A fitted model's guesses for materials that may not exist.

[ML-r²SCAN with HSE06 band edges] CsTaS3 in Pnma, S vacancy (remark: further charges may be stable): transition level above valence band (+1/0) = 1.81 eV
[ML-DFT-HSE06] O6 Sr1 Te1 Ti1 in P312, Ti_Sr defect (remark: further charges may be stable): transition level above valence band (+1/0) = 3.36 eV
[ML-DFT-HSE06] Br1 F3 Th1 in Pnma, V_Br defect (remark: further charges may be stable): transition level above valence band (+1/0) = 4.16 eV
[ML-DD-RSH-CAM] Cd1 Cs1 F3 in P6₃/mmc, Fᵢ defect (remark: further charges may be stable): transition level above valence band (+1/0) = 2.58 eV
[ML-r²SCAN+rVV10 with HSE06 band edges] Hg3 S6 Zn1 Zr1 in Pmn2₁, S_Zn defect (remark: further charges may be stable): transition level above valence band (+1/0) = 0.70 eV
[ML-DD-RSH-CAM] Ga1 O6 Sb1 Ti1 in P2₁2₁2, Tiᵢ defect (remark: further charges may be stable): transition level above valence band (+1/0) = 4.72 eV
[ML-r²SCAN with HSE06 band edges] AgMg2GaS4 in I-42m, Sr on Ag's site (remark: further charges may be stable): transition level above valence band (+1/0) = 3.21 eV
[ML-r²SCAN with HSE06 band edges] Ba3 Sn2 in P4₃2₁2, Ga_Sn defect (remark: further charges may be stable): transition level above valence band (+1/0) = 0.22 eV
[ML-r²SCAN with HSE06 band edges] Cu3 S4 V1 in P4̄3m, F_S defect (remark: further charges may be stable): transition level above valence band (+1/0) = 0.66 eV
[ML-r²SCAN+rVV10 with HSE06 band edges] Cd1 Cu2 Ge1 Se2 Te2 in C2, Sb_Ge defect (remark: further charges may be stable): transition level above valence band (+1/0) = 0.53 eV
[ML-r²SCAN with HSE06 band edges] Ba6 Mo1 O13 Sn3 in Fddd, Baᵢ defect (remark: further charges may be stable): transition level above valence band (+1/0) = 1.42 eV
[ML-r²SCAN with HSE06 band edges] Ca7Zr(BO3)6 in R-3, Nb on Zr's site (remark: further charges may be stable): transition level above valence band (+1/0) = 3.39 eV